Estimates, from a fitted model

Columns: ML-estimated band-gap energy [eV]; ML-estimated formation enthalpy [eV/atom]; ML-estimated bulk modulus [gigapascals]
ZnS0.94Te0.06: 3.34 -1.02 76
YSb2O4Cl0.3Br0.7: 2.40 -2.22 68
H16 I1 O8 Sm18: 1.40 -1.71 79
KTe2Sb: 0.50 -0.56 24
H6 Pd1 Se12 Sn1 V2: 1.13 -0.31 18
Cl3 Mg2 O10 V2 Y3: 3.26 -3.05 79
Ga2 Pb1 Pd3 Se10: 1.19 -0.44 31
BeSi0.75Sn0.25P2: 1.84 -0.42 100
Ag5 Na1 P2 S8: 2.51 -0.41 45
Y0.5VBi0.5Se2O8: 2.51 -1.70 48
CsTi0.66W1.34O6: 3.30 -2.53 75
Co2 Cs2 O5 Rb4: 1.84 -1.40 33
Ag2 Ge1 Se4 Sr1: 1.38 -0.77 41
Sr0.16Pb0.84Se: 0.63 -0.75 51
BaTl2O4 (I-43d): 1.85 -1.49 110
Y2SeO6: 4.83 -2.70 140
RbCd4Ga5Te12: 1.60 -0.52 25
La1 Na1 P2 S6: 3.22 -1.17 35
CsPt2Cl5: 2.19 -1.00 16
As4 Ga1 Se8: 1.51 -0.25 25
Ag2 Ge1 Mg1 S4 (No. 31): 2.67 -0.65 58
Au1 O12 Rb1 Sb4: 2.71 -1.45 110
As1 Br3 Rb1: 2.32 -1.08 12
Cu2 Ge1 Pb1 Se4: 1.25 -0.35 45
C1 Li2 Nd2 O2: 1.45 -2.03 90
BrCo(CO)4: 3.75 -0.68 13
In1 Te3 Ti1: 0.14 -0.59 32
Mg0.3Mn0.7GeN2 (Pna21): 2.68 -0.52 160
La3AsS5Cl0.01Br1.99 (No. 9): 2.81 -1.88 43
Mo0.38W0.62S1.44Se0.56: 1.86 -0.87 55
Cs1 In1 O15 W5: 1.78 -2.15 100
CeErO0.3S2.7: 1.60 -2.57 80